{"compound": "Ti2H9N5O7", "space_group": "P-1", "method": "ML-r²SCAN+rVV10", "hole mass [m_e]": 6}
{"compound": "MoAu2In3", "space_group": "R-3c", "method": "ML-r²SCAN", "predicted band gap [eV]": 0.0}
{"compound": "amorphous hafnium aluminum oxynitride (Hf0.54Al0.46O0.76N0.674)", "method": "ML-r²SCAN with HSE06's shift", "remark": "a learned potential made the glass; this method failed a lab check", "predicted Tauc gap [eV]": 3.7}
{"compound": "amorphous Ta0.41Si0.4Y0.11Ti0.08Ox", "method": "an ML model of a learned potential", "density [g/cm³]": 4.7}